# ML estimates for real and hypothetical materials (not first-principles results)

When 4H SiC (11-20) covered by monoclinic Zn3Mo2O9 (001) is calculated with ML-r2SCAN+rVV10 (remark: this method failed a lab check), the work of separation is 1.98 J/m².
We ran ML-r2SCAN+rVV10 on monoclinic ZrO2 (11-1) covered by hexagonal NdGa2 (10-12) (remark: this method failed a lab check) and found that its work of separation is 1.38 J/m².
We ran ML-r2SCAN+rVV10 on tetragonal NbP (001) covered by cubic CeO2 (110) (remark: this method failed a lab check) and found that its work of separation is 3.03 J/m².
We ran ML-r2SCAN+rVV10 on cubic Y3Al5O12 (110) covered by tetragonal AgGaS2 (101) (remark: this method failed a lab check) and found that its work of separation is 1.45 J/m².
When C15 HfMo2 (100) covered by hexagonal WN (0001) is calculated with ML-r2SCAN+rVV10 (remark: this method failed a lab check), the work of separation is 6.22 J/m².
We ran ML-r2SCAN+rVV10 on hexagonal GaN (10-10) covered by rhombohedral LiRhO2 (10-14) (remark: this method failed a lab check) and found that its work of separation is 2.05 J/m².
When β-Lu2Si2O7 (110) covered by orthorhombic Na2PtO2 (010) is calculated with ML-r2SCAN+rVV10 (remark: this method failed a lab check), the work of separation is 1.14 J/m².
When rhombohedral RbLuSe2 (0001) covered by orthorhombic Ag2BaSnS4 (010) is calculated with ML-r2SCAN+rVV10 (remark: this method failed a lab check), the work of separation is 0.27 J/m².
When hexagonal Ru (0001) covered by bcc K (111) is calculated with ML-r2SCAN+rVV10 (remark: this method failed a lab check), the work of separation is 1.30 J/m².
When perovskite KMgH3 (110) covered by cubic Cu3Au (100) is calculated with ML-r2SCAN+rVV10 (remark: this method failed a lab check), the work of separation is 1.51 J/m².
We ran ML-r2SCAN+rVV10 on cubic ZrN (100) covered by trigonal Er2O2Se (0001), fit 2 (remark: this method failed a lab check) and found that its work of separation is 1.49 J/m².
When F-43m CuI(100) on P4mm BaTiO3(110) is calculated with ML-r2SCAN+rVV10 (remark: this method failed a lab check), the work of separation is 0.69 J/m².
We ran ML-r2SCAN+rVV10 on P4/nmm ThOS(001) on P63/mmc BN(0001) (remark: this method failed a lab check) and found that its work of separation is 0.29 J/m².
When rhombohedral BaGeF6 (11-20) covered by hexagonal SrIn2P2 (0001) is calculated with ML-r2SCAN+rVV10 (remark: this method failed a lab check), the work of separation is 0.37 J/m².
We ran ML-r2SCAN+rVV10 on P21/m ZrSe3(001) on Pnna GeAsSe(001) (remark: this method failed a lab check) and found that its work of separation is 0.26 J/m².
We ran ML-r2SCAN+rVV10 on tetragonal Cu2ZnGeSe4 (001) covered by Ruddlesden-Popper Ba2ZrS4 (001) (remark: this method failed a lab check) and found that its work of separation is 0.64 J/m².
When monoclinic SrBi2O4 (100) covered by tetragonal CdZnTe2 (112) [zincblende (110)] is calculated with ML-r2SCAN+rVV10 (remark: this method failed a lab check), the work of separation is 0.27 J/m².
We ran ML-r2SCAN+rVV10 on cubic Si (100) covered by α-CdP2 (100) (remark: this method failed a lab check) and found that its work of separation is 1.31 J/m².
When cubic Ca3SnO (100) covered by TaN (10-10) [P-6m2] is calculated with ML-r2SCAN+rVV10 (remark: this method failed a lab check), the work of separation is 1.35 J/m².
When orthorhombic Pb2OClF (001) covered by bcc W (110), fit 2 is calculated with ML-r2SCAN+rVV10 (remark: this method failed a lab check), the work of separation is 1.24 J/m².
We ran ML-r2SCAN+rVV10 on Fm-3m Pt(100) on I4/mmm VNi3(001) (remark: this method failed a lab check) and found that its work of separation is 5.96 J/m².
We ran ML-r2SCAN+rVV10 on tetragonal K2PdCl4 (001) covered by hexagonal WS2 (0001) (remark: this method failed a lab check) and found that its work of separation is 0.20 J/m².
When R-3m RbNdO2(10-14) on C2/c LaNbO4(010) is calculated with ML-r2SCAN+rVV10 (remark: this method failed a lab check), the work of separation is 0.89 J/m².
We ran ML-r2SCAN+rVV10 on cubic Si (100) covered by tetragonal KAlF4 (001) (remark: this method failed a lab check) and found that its work of separation is 0.13 J/m².
We ran ML-r2SCAN+rVV10 on anti-Ruddlesden-Popper Ca4P2O (001) covered by cubic CsF (100) (remark: this method failed a lab check) and found that its work of separation is 0.65 J/m².
We ran ML-r2SCAN+rVV10 on tetragonal SrMoO4 (001) covered by trigonal TiSe2 (0001) (remark: this method failed a lab check) and found that its work of separation is 0.31 J/m².
When monoclinic Pt5Se4 (001) covered by body-centered tetragonal In (101) is calculated with ML-r2SCAN+rVV10 (remark: this method failed a lab check), the work of separation is 1.37 J/m².
When cubic InP (110) covered by body-centered tetragonal In (101) is calculated with ML-r2SCAN+rVV10 (remark: this method failed a lab check), the work of separation is 0.83 J/m².
When Fm-3m PbS(111) on F-43m YPtSb(110) is calculated with ML-r2SCAN+rVV10 (remark: this method failed a lab check), the work of separation is 1.14 J/m².
We ran ML-r2SCAN+rVV10 on pyroxene-type BiGaO3 (001) covered by tetragonal AgInSe2 (101), fit 3 (remark: this method failed a lab check) and found that its work of separation is 0.73 J/m².
When F-43m CuBr(110) on Ia-3 Lu2O3(110) is calculated with ML-r2SCAN+rVV10 (remark: this method failed a lab check), the work of separation is 0.89 J/m².
We ran ML-r2SCAN+rVV10 on Fm-3m ZrN(100) on Fm-3m CaF2(111) (remark: this method failed a lab check) and found that its work of separation is 0.68 J/m².